Machine-learning estimates, not calculations

crystal  symmetry  system  method  remark  transition level above valence band (0/-1) [eV]
anatase TiO2  I41/amd  Ge on Ti's site next to Na on Ti's site  ML-predicted HSE06  shallow levels aren't counted  1.17